Estimates from a network trained on simulations (not simulated directly).

Formula	Theory	Remark	Conduction-band offset ΔEc (La1O1.29N0.14 minus MoS2) [eV]
amorphous La1O1.29N0.14 on monolayer MoS2	ML-r²SCAN with hybrid band edges	a learned potential made the glass; this method failed a lab check	3.00